These notes report only estimates from a machine-learned model of what the named methods would give, not calculations or measurements. Some random noise has been added.

For a system consisting of the Crᵢ-Bi_{O} associate in wurtzite BeO (P6₃mc), the surrogate HSE06 hybrid DFT pairing energy for neutral defects (energy released on pairing) is 4.7 eV.
For a system consisting of the Au–Zn complex (Au(i)–Zn(i)) in tetragonal SrTiO3, the surrogate HSE06 hybrid DFT binding energy (energy cost of separating the pair) for neutral defects is 2.2 eV.
For a system consisting of a substitutional Sr impurity at the Be site adjacent to a substitutional Br impurity at the O site (SrBe–BrO) in wurtzite BeO (P63mc), the surrogate HSE06 hybrid DFT association energy for neutral pair from neutral constituents (isolated defects minus complex) is about -0.22 eV.
Our surrogate HSE06 hybrid DFT estimate of the pair binding energy for neutral defects (positive = bound) for interstitial Pt next to interstitial Pt in theta-Al2O3 (C2/m) is 1.90 eV.
Modelling the W-Na pair (WSn–NaSn) in cassiterite (tin dioxide) with surrogate HSE06 hybrid DFT, one finds that the binding energy (positive if they attract) (between neutral defects) is 3.1 eV.
The surrogate HSE06 hybrid DFT prediction for the binding energy (positive if they attract) (between neutral defects) of interstitial N next to interstitial Nb in cubic Sc2O3 (Ia-3) is 5.5 eV.
